Calculated results with some random noise added

Formula & Space group & Case & Theory & Remark & Result \\
\hline
rutile TiO2 & - & V_O-V_Ti & approximate hybrid DFT (HSE06) & sensitive to the host's soft mode; the host may rearrange around v_O–v_Ti(+2); a lower state of v_O–v_Ti(+2) may be missing; the host may rearrange around v_Ti(0) & binding energy (positive if they attract) (v_O(+2) + v_Ti(0) → v_O–v_Ti(+2)) 0.23 eV \\
β-Ga2O3 & #12 & S_O-Zr_Ga & approximate hybrid DFT (HSE06) & - & binding energy (positive if they attract) (Fermi level at mid-gap) -0.96 eV \\